# Predictions of a model fitted to DFT for materials that may not exist

[ML-DFT (r2SCAN)] C22H16N2O2 (space group P-1, #2), N–H antisite pair, charge: 0: energy cost of swapping two nearby atoms = 0.34 eV
[ML-DFT (r2SCAN)] Rh5Sn (space group Cmmm), Rh and Sn on each other's sites, charge: 0: energy cost of swapping two nearby atoms = 0.41 eV